C₉H₁₉BN₄S₅ in #9 by ML-HSE06 => predicted band gap 3.98 eV
PtPd₃S₄ in #84 by ML-HSE06 with spin-orbit coupling => predicted band gap 0.75 eV